Estimates, from a fitted model

For each compound: ML-estimated band gap [eV]; ML-estimated Young's modulus [gigapascals]; ML-estimated volume per atom [Å³]; ML-estimated incompressibility [GPa]
MnBi0.16Al1.84O4 (space group Fd-3m): 4.04, 210, 10.35, 186
BiOBr0.67I0.33 (space group P4/nmm): 1.95, 54, 22.2, 41.7
Nd2S2Se (space group P-3m1): 2.70, 85, 25.8, 69
CuInS1.9Te0.1 (space group I-42d): 1.41, 67, 21.6, 65
Rb2BaGeSe4: 2.72, 27.3, 32.8, 21.0
Li2.1As0.16Se0.84: 2.91, 68, 17.25, 34.0
Li2O5S2Sc2Sr3: 4.22, 126, 15.46, 85
Cu2GeNiS4: 1.44, 83, 18.01, 77
AgH8Ni3O15P3: 3.94, 86, 9.35, 72
K2BaGeS4: 3.79, 33.4, 27.4, 26.5
DyO8P2Sc (space group I41/amd): 7.08, 184, 11.45, 153
Ca6CoO8: 2.39, 173, 13.17, 123
GeInNaS4: 2.98, 29.0, 25.0, 24.2
Mn2Si0.94Ge0.06O4: 5.06, 132, 11.60, 129
Ba2GaS5Sb: 2.58, 51, 26.9, 38.2
B40Na23.94Ag0.06Se2 (space group P-1): 1.77, 97, 13.26, 63
SbIO: 2.27, 37.3, 25.4, 25.8
KScS2O6: 5.55, 47.7, 15.11, 32.2
AsBrO3: 3.51, 34.0, 16.99, 20.9
Zn0.32Mn0.68Ga2Se4 (space group I-42m): 2.42, 57, 24.5, 46.3
Ga6Te10Ge0.1Pb0.9 (space group P3121): 1.02, 39.9, 31.5, 29.5
Li2MgS4Sn: 3.22, 42.8, 22.1, 39.0
ZrSnO3 (space group Pnma): 2.70, 72, 16.37, 33.8
H2LuO5P (space group P21): 7.21, 105, 10.12, 82
LiInCl4: 5.24, 20.5, 24.8, 16.0
O6OsPd2Zn: 0.97, 116, 11.34, 153
AlSb0.99S0.01: 1.64, 74, 28.9, 57
IrNd2O6V: 0.56, 160, 12.17, 177
Er0.95Sm0.05Ni0.96Sb (space group F-43m): 0.17, 143, 20.7, 98
CuBiPdS1.5Se1.5: 0.58, 53, 21.4, 55
GaP0.71Sb0.29: 1.72, 116, 22.4, 78
GaP0.22Sb0.78: 0.91, 90, 26.4, 64